Estimated by a model fitted to DFT

## monoclinic TaAs<sub>2</sub>(20-1) covered by hexagonal Sc<sub>5</sub>Ge<sub>3</sub>(0001)
surrogate r²SCAN+rVV10 results
work of separation: 2.55 J/m²

## cubic Cr<sub>3</sub>Si(110) covered by hexagonal HfB<sub>2</sub>(10-11)
surrogate r²SCAN+rVV10 results
work of separation: 4.95 J/m²

## P4/nmm PrSF(001) on I-42m Cu2ZnGeSe4(001)
surrogate r²SCAN+rVV10 results
work of separation: 0.85 J/m²

## cubic CdSe(100) covered by hexagonal NbN(10-10)
surrogate r²SCAN+rVV10 results
remark: this method failed a lab check: work of separation
work of separation: 0.47 J/m²

## tetragonal Sn(110) covered by cubic Ag(100)
surrogate r²SCAN+rVV10 results
work of separation: 1.62 J/m²

## cubic ZrRh<sub>3</sub>(100) covered by cubic NiSi<sub>2</sub>(110)
surrogate r²SCAN+rVV10 results
work of separation: 4.46 J/m²

## hexagonal Pd<sub>2</sub>Si(0001) covered by cubic YPt<sub>2</sub>(111)
surrogate r²SCAN+rVV10 results
work of separation: 3.38 J/m²

## hexagonal YSi<sub>2</sub>(10-10) covered by tetragonal CuAl<sub>2</sub>(101)
surrogate r²SCAN+rVV10 results
work of separation: 2.02 J/m²

## Cmcm VB(001) on Fm-3m Xe(111)
surrogate r²SCAN+rVV10 results
remark: this method failed a lab check: work of separation
work of separation: 0.26 J/m²

## monoclinic MgV<sub>2</sub>O<sub>6</sub>(10-1) covered by hexagonal Nb<sub>5</sub>N<sub>6</sub>(0001)
surrogate r²SCAN+rVV10 results
remark: this method failed a lab check: work of separation
work of separation: 2.43 J/m²

## orthorhombic DyCl<sub>3</sub>(010) covered by tetragonal CrO<sub>2</sub>(100)
surrogate r²SCAN+rVV10 results
remark: this method failed a lab check: work of separation
work of separation: 0.45 J/m²

## Pm-3m ScRh3(100) on P63/mmc Os(10-10)
surrogate r²SCAN+rVV10 results
work of separation: 5.64 J/m²

## cubic Rh<sub>2</sub>P(111) covered by cubic PaN(111)
surrogate r²SCAN+rVV10 results
work of separation: 4.19 J/m²

## CoSi(001) (FeSi structure) with a Zn(0001) overlayer
surrogate r²SCAN+rVV10 results
remark: this method has passed no lab check, and failed one on pairs that react
work of separation: 2.1 J/m²

## tetragonal HfO<sub>2</sub>(001) covered by cubic TmMg(100)
surrogate r²SCAN+rVV10 results
remark: this method failed a lab check: work of separation
work of separation: 2.72 J/m²

## cubic ZnSe<sub>2</sub>(100) covered by cubic Ni(111)
surrogate r²SCAN+rVV10 results
remark: this method failed a lab check: work of separation
work of separation: 2.04 J/m²

## tetragonal CoPt(101) covered by hexagonal Zr<sub>5</sub>Si<sub>3</sub>(0001)
surrogate r²SCAN+rVV10 results
work of separation: 3.83 J/m²

## tetragonal Mo<sub>5</sub>Si<sub>3</sub>(110) covered by tetragonal In(001)
surrogate r²SCAN+rVV10 results
work of separation: 2.39 J/m²

## cubic Ge(100) covered by tetragonal AgLaOS(102)
surrogate r²SCAN+rVV10 results
work of separation: 1.31 J/m²

## cubic C(111) covered by monoclinic Pd<sub>5</sub>B<sub>2</sub>(201)
surrogate r²SCAN+rVV10 results
remark: this method failed a lab check: work of separation
work of separation: 4.14 J/m²

## rhombohedral Fe<sub>2</sub>O<sub>3</sub>(0001) covered by orthorhombic Al<sub>4</sub>CO<sub>4</sub>(110)
surrogate r²SCAN+rVV10 results
work of separation: 1.62 J/m²

## trigonal Ta<sub>2</sub>C(0001) covered by cubic PrPt<sub>2</sub>(111)
surrogate r²SCAN+rVV10 results
work of separation: 3.94 J/m²

## Nb(110) on Si2N2O(110) (sinoite structure)
surrogate r²SCAN+rVV10 results
remark: this method failed its lab check
work of separation: 2.56 J/m²

## trigonal Nd<sub>2</sub>O<sub>2</sub>Se(0001) covered by hexagonal ThNi<sub>2</sub>(0001)
surrogate r²SCAN+rVV10 results
remark: this method failed a lab check: work of separation
work of separation: 2 J/m²

## P-62m TaN(11-20) on P4/mmm MnPt(101)
surrogate r²SCAN+rVV10 results
work of separation: 2.57 J/m²

## cubic HfIr<sub>3</sub>(110) covered by tetragonal Nb<sub>5</sub>Se<sub>4</sub>(100)
surrogate r²SCAN+rVV10 results
work of separation: 2.79 J/m²

## tetragonal ZnCN<sub>2</sub>(100) covered by hexagonal Ti(0001)
surrogate r²SCAN+rVV10 results
remark: this method failed a lab check: work of separation
work of separation: 2.55 J/m²

## cubic MgAu(111) covered by tetragonal La<sub>2</sub>BiO<sub>2</sub>(103)
surrogate r²SCAN+rVV10 results
work of separation: 1.26 J/m²

## MoC(10−10) (tungsten carbide structure) with a Cr(110) overlayer
surrogate r²SCAN+rVV10 results
remark: this method has passed no lab check, and failed one on pairs that react
work of separation: 5.3 J/m²

## hexagonal LaZn<sub>5</sub>(0001) covered by cubic Ni(111)
surrogate r²SCAN+rVV10 results
work of separation: 3.45 J/m²

## Cmc21 WP2(010) on P63mc GaN(10-10)
surrogate r²SCAN+rVV10 results
remark: this method failed a lab check: work of separation
work of separation: 2.26 J/m²

## tetragonal TiGa<sub>3</sub>(112) covered by TaN(10-11) [P-62m]
surrogate r²SCAN+rVV10 results
work of separation: 2.85 J/m²